Surrogate-model predictions

crystal, space group, system, functional, pair binding energy (energy cost of separating the pair) for Al_Si[-] + F_i[-] ⇌ (Al_Si-F_i)[2-] [eV]
3C-carborundum, "F-43m, #216", F interstitial defect neighboring substitutional Al on the Si site (F_i–Al_Si), ML-estimated HSE06, -0.29